All values below are estimates from a machine-learned model of what the named method would give, not calculations or measurements. Some random noise has been added.

Within the estimated DFT-r2SCAN approximation, the relaxed work of separation for Cu(111) on B-terminated NbB2(0001) (aluminium diboride structure) with 5.3 atoms/nm² of S where the two meet (remark: not checked against measurements) takes the value about 0.39 J/m2.
Note that the estimated r2SCAN+rVV10 work of separation for CuAu(101) bonded to B-terminated NbB2(0001) (aluminium diboride structure) with 0.62 ML of Cl in between (remark: this method has passed no lab check, and failed one on pairs that react) is 1.04 J/m2.
We consider the Te_O–v_Al pair in θ-Al2O3 (C2/m, no. 12), for which the estimated DFT-HSE06 binding energy for neutral defects (positive if bound) is about 6.57 eV.
The binding energy (positive if they attract) (between neutral defects) for Bi on Si's site next to interstitial vanadium in beta-Si3N4 (P63/m), according to estimated DFT-HSE06, is about 1.12 eV.
Within the estimated DFT-r2SCAN approximation, the segregation energy (energy change on moving the dopant from inside the semiconductor to its most stable interface site) for an interface between Au (fcc) and Si(110) containing an interstitial Mo atom (remark: an idealized interface) takes the value -1.4 eV.
The complex binding energy (neutral defects, > 0 is attractive) for Ge on Si's site next to interstitial Ru in Si2N2O (Cmc21), according to estimated DFT-HSE06, is 0.81 eV.
If estimated DFT-HSE06 is used for the Sc–Hf complex (Sc_Si–Hf_Si) in zinc-blende GeSi (F-43m, long-range-ordered alloy), the resulting binding energy E_b for neutral pair from neutral constituents (isolated defects minus complex) is 0.3 eV.
We consider interstitial F next to interstitial S in CuAu-I ordered InGaAs2 (P-4m2, an ordered alloy), for which the estimated DFT-HSE06 association energy (neutral defects, energy released on pairing) is 1.39 eV.
The estimated DFT-HSE06 number for the binding energy Eb (positive if bound) for neutral pair from neutral constituents of a Re_Ti-Cr_i pair in anatase (TiO2) is 2.8 eV.
Estimated DFT-r2SCAN | TaN(001) (rock salt structure) coated with Ni(001), with 4.2e14 atoms/cm² of S at the boundary (remark: not checked against measurements) | relaxed work of separation (impurity left on the energetically preferred surface) | 1.6 J/m2
For the Pt(001)/SrF2(111) (fluorite structure) stack with B at 1.00 monolayer coverage between the layers (remark: this method failed a lab check: a work of adhesion's change between two substrates), the separation energy per unit area (after relaxation, impurity kept on the side that minimizes the energy) expected from estimated r2SCAN+rVV10 is 0.7 J/m2.
The estimated DFT-HSE06 result for the binding energy (positive if they attract) (between neutral defects) of a complex of a native C interstitial and a native C interstitial (C(i)–C(i)) in 4H-carborundum is 2.4 eV.
Our estimated DFT-r2SCAN estimate of the minimum segregation energy (interface minus semiconductor interior, at the most favourable site) for the Pt_i defect at the interface between Ni2Si and Ge(110) (remark: an idealized interface) is -1.94 eV.
Estimated DFT-r2SCAN puts the dopant segregation energy (best interface site relative to the semiconductor interior, negative if the interface is preferred) for B substituting for Si located at the Si(001)/Nb3Ge boundary (remark: an idealized interface) at about -1.3 eV.
Note on a pair made of substitutional In and interstitial Ta in Ge: binding energy (positive if they attract) (between neutral defects) with estimated DFT-HSE06 is 1.4 eV.
Going by estimated DFT-HSE06, the association energy for neutral pair from neutral constituents (energy cost of separating the pair) for an interstitial Ti atom neighboring a Mo-on-Zr substitution (Ti_i–Mo_Zr) in monoclinic O2Zr (P2_1/c, monoclinic) should be about 4.4 eV.
The estimated DFT-r2SCAN result for the segregation energy (dopant energy at the best interface site minus that inside the semiconductor) of an extra Ni atom between lattice sites at the buried interface of Sn-covered Si(111) (remark: an idealized interface) is -0.88 eV.
With exchange and correlation described by estimated DFT-r2SCAN, the minimum segregation energy (interface minus semiconductor interior, at the most favourable site) for a substitutional Zn atom at the boundary between Si(001) and a film of Ir (remark: an idealized interface) is -2.1 eV.
